# Predictions of a model fitted to DFT for known or invented materials

With ML-r2SCAN with hybrid band edges, we obtain for GaN covered by amorphous Mg₀.₇La₀.₃O₁.₅ (remark: a learned potential made the glass; this method failed a lab check) a conduction-edge offset (insulator relative to the semiconductor) of 1.55 eV.

With ML-r2SCAN with hybrid band edges, we obtain for MoS₂ monolayer covered by amorphous Ti₀.₆Sc₀.₄O₁.₈ (remark: a learned potential made the glass; this method failed a lab check) a conduction-edge offset (insulator relative to the semiconductor) of 1.09 eV.

With ML-r2SCAN with hybrid band edges, we obtain for amorphous AlGaO3 on monolayer MoS2 (remark: a learned potential made the glass; this method failed a lab check) a conduction-edge offset (insulator relative to the semiconductor) of 1.02 eV.

Calculations on InAs covered by amorphous Si₀.₇Nd₀.₃O₁.₈₅ with ML-r2SCAN with hybrid band edges (remark: a learned potential made the glass; this method failed a lab check; 4f levels left out) yield a conduction-edge offset (insulator relative to the semiconductor) of 4.37 eV.